Machine-learning estimates, not calculations

Formula  Method  Remark  Work of separation [J/m²]
Hf (0001)/SrO-ended SrTiO₃ (001) (cubic perovskite type) interface  ML-estimated r²SCAN+rVV10  this method failed a lab check: a work of adhesion's change between two substrates  1.53
Pm-3m SrTl(110) on R3m InSe(0001)  ML-estimated r²SCAN+rVV10  this method failed a lab check: work of separation  0.64
Pm3̄n Mo₃Ge (100) on Fd3̄m LaRu₂ (100)  ML-estimated r²SCAN+rVV10  -  4.2
Pnma Ru₂Si (100) on Im3̄m Cr (110)  ML-estimated r²SCAN+rVV10  -  4.61
I4₁/amd CaCrO₄ (110) on Fddd Ag₂SeO₄ (001)  ML-estimated r²SCAN+rVV10  -  0.9
Cmcm ScSi(111) on P63/mmc GaSe(0001)  ML-estimated r²SCAN+rVV10  this method failed a lab check: work of separation  0.44
Fm3̄m Pt (111) on P2₁3 PtAl (100)  ML-estimated r²SCAN+rVV10  -  3.76
Cmcm SrSn (001) on P3̄m1 TiSe₂ (0001)  ML-estimated r²SCAN+rVV10  -  0.95
Pm3̄m TbZn (110) on P4₂/mnm MoO₂ (001)  ML-estimated r²SCAN+rVV10  -  2.88
Fm3̄m RbCl (100) on P4mm BaTiO₃ (100)  ML-estimated r²SCAN+rVV10  -  0.44
P4₂/mnm MoO₂ (001) on P6/mmm TaB₂ (101̄2)  ML-estimated r²SCAN+rVV10  -  2.62
Fddd TiSi2(111) on P-3m1 La2O2S(01-11)  ML-estimated r²SCAN+rVV10  this method failed a lab check: work of separation  0.84